Ba₂Zn₄SiSn₂Se₅S₄ [P2, #3], T/K = 300 by ML-r2SCAN → phonon thermal conductivity of the isotopically pure crystal 0.75 W m⁻¹ K⁻¹
K₂Sc₂SnGeO₈ [P1, #1], T/K = 300 by ML-r2SCAN+rVV10 → phonon thermal conductivity of the isotopically pure crystal 3.17 W m⁻¹ K⁻¹
CoCO₃F [P2/m, #10], T/K = 300 by ML-r2SCAN → phonon thermal conductivity of the isotopically pure crystal 7.1 W m⁻¹ K⁻¹
Na₂Ca₂Sn₂Bi₄S₁₅ [P2₁/c, #14], T/K = 300 by ML-r2SCAN+rVV10 → phonon thermal conductivity of the isotopically pure crystal 0.73 W m⁻¹ K⁻¹
Sr₄Dy₄SbK₂AuTe₆Se₆ [Pm, #6], temperature: 300 by ML-r2SCAN+rVV10 → isotropic average of the lattice thermal conductivity tensor at 300 K without isotopic disorder (phonon Boltzmann equation, r2SCAN meta-GGA) 1.00 W m⁻¹ K⁻¹
InAg₃B₂Te₄S₂ [Pbcn, #60] by ML-r2SCAN → isotropic average of the lattice thermal conductivity tensor at 300 K without isotopic disorder (phonon Boltzmann equation, r2SCAN meta-GGA) 0.40 W m⁻¹ K⁻¹
cubic perovskite CsVF₃, T/K = 300 by ML-r2SCAN+U → phonon thermal conductivity of the isotopically pure crystal 4.9 W m⁻¹ K⁻¹
VPtAl [F4̄3m, #216], temperature: 300 by ML-r2SCAN → isotropic average of the lattice thermal conductivity tensor at 300 K without isotopic disorder (phonon Boltzmann equation, r2SCAN meta-GGA) 34 W m⁻¹ K⁻¹
Mg7AlSbTe7 [Pmm2] by ML-r2SCAN+D4 → isotropic average of the lattice thermal conductivity tensor at 300 K without isotopic disorder (phonon Boltzmann equation, r2SCAN meta-GGA) 10.9 W m⁻¹ K⁻¹
AgCoF₆ [P2₁/c, #14], T/K = 300 by ML-r2SCAN+U → phonon thermal conductivity of the isotopically pure crystal 4.2 W m⁻¹ K⁻¹
TaNiIn [F4̄3m, #216] by ML-r2SCAN → isotropic average of the lattice thermal conductivity tensor at 300 K without isotopic disorder (phonon Boltzmann equation, r2SCAN meta-GGA) 18.2 W m⁻¹ K⁻¹
Ga₂SiS₅ [P2₁/m, #11], temperature: 300 by ML-r2SCAN → isotropic average of the lattice thermal conductivity tensor at 300 K without isotopic disorder (phonon Boltzmann equation, r2SCAN meta-GGA) 4.9 W m⁻¹ K⁻¹
Pr₃SbSe₃ [R3c, #161] by ML-r2SCAN+rVV10 → isotropic average of the lattice thermal conductivity tensor at 300 K without isotopic disorder (phonon Boltzmann equation, r2SCAN meta-GGA) 1.70 W m⁻¹ K⁻¹
MgAu₂SiTe₄ [I4̄2m, #121], temperature: 300 by ML-r2SCAN+rVV10 → isotropic average of the lattice thermal conductivity tensor at 300 K without isotopic disorder (phonon Boltzmann equation, r2SCAN meta-GGA) 0.49 W m⁻¹ K⁻¹
SrSiTeO₆ [P3̄1c, #163], T/K = 300 by ML-r2SCAN → phonon thermal conductivity of the isotopically pure crystal 10.8 W m⁻¹ K⁻¹
BaCdAs₄S₆O₆ [Pmc2₁, #26], T/K = 300 by ML-r2SCAN → phonon thermal conductivity of the isotopically pure crystal 0.58 W m⁻¹ K⁻¹
GdAl₂Ag₉O₉ [R3̄, #148] by ML-r2SCAN → isotropic average of the lattice thermal conductivity tensor at 300 K without isotopic disorder (phonon Boltzmann equation, r2SCAN meta-GGA) 1.44 W m⁻¹ K⁻¹
CsGaP2 [P212121], at 300 K by ML-r2SCAN+rVV10 → phonon thermal conductivity of the isotopically pure crystal 1.74 W m⁻¹ K⁻¹
Cu6ZnFe2Sn3S12 [I-4], at 300 K by ML-r2SCAN → phonon thermal conductivity of the isotopically pure crystal 7.5 W m⁻¹ K⁻¹
Hf₂Co₂P₂O₁₁ [R3̄, #148], T/K = 300 by ML-r2SCAN+rVV10 → phonon thermal conductivity of the isotopically pure crystal 3.6 W m⁻¹ K⁻¹
In2AlCrO6 [R3], at 300 K by ML-r2SCAN+U → phonon thermal conductivity of the isotopically pure crystal 13.1 W m⁻¹ K⁻¹
La₂MnFeO₅ [Pnma, #62], T/K = 300 by ML-r2SCAN+U → phonon thermal conductivity of the isotopically pure crystal 2.72 W m⁻¹ K⁻¹
Mg₂Ag₄Bi₃Te₃F₁₁ [P4/m, #83], T/K = 300 by ML-r2SCAN → phonon thermal conductivity of the isotopically pure crystal 0.91 W m⁻¹ K⁻¹
NaSb2P2N7 [R-3m], at 300 K by ML-r2SCAN → phonon thermal conductivity of the isotopically pure crystal 9.3 W m⁻¹ K⁻¹
Ga₂P₄Se [P1̄, #2], temperature: 300 by ML-r2SCAN+rVV10 → isotropic average of the lattice thermal conductivity tensor at 300 K without isotopic disorder (phonon Boltzmann equation, r2SCAN meta-GGA) 13.9 W m⁻¹ K⁻¹
Hf₂FePtP₂ [I4̄2d, #122], T/K = 300 by ML-r2SCAN → phonon thermal conductivity of the isotopically pure crystal 8.8 W m⁻¹ K⁻¹
Cs₄K₂Si₂O₇ [P2₁/c, #14], temperature: 300 by ML-r2SCAN → isotropic average of the lattice thermal conductivity tensor at 300 K without isotopic disorder (phonon Boltzmann equation, r2SCAN meta-GGA) 0.59 W m⁻¹ K⁻¹
Ag₇PSe₆ argyrodite by ML-r2SCAN+rVV10 → isotropic average of the lattice thermal conductivity tensor at 300 K without isotopic disorder (phonon Boltzmann equation, r2SCAN meta-GGA) 0.288 W m⁻¹ K⁻¹
Cs₂Th₂Se₅ [Cmce, #64], T/K = 300 by ML-r2SCAN+rVV10 → phonon thermal conductivity of the isotopically pure crystal 0.98 W m⁻¹ K⁻¹
Cd₇GaP₁₆ [P1, #1], temperature: 300 by ML-r2SCAN+rVV10 → isotropic average of the lattice thermal conductivity tensor at 300 K without isotopic disorder (phonon Boltzmann equation, r2SCAN meta-GGA) 3.9 W m⁻¹ K⁻¹
Y₃AlTe₆ [I4₁/amd, #141], T/K = 300 by ML-r2SCAN → phonon thermal conductivity of the isotopically pure crystal 1.63 W m⁻¹ K⁻¹
TiHfO₄ [I4₁md, #109], temperature: 300 by ML-r2SCAN → isotropic average of the lattice thermal conductivity tensor at 300 K without isotopic disorder (phonon Boltzmann equation, r2SCAN meta-GGA) 4.0 W m⁻¹ K⁻¹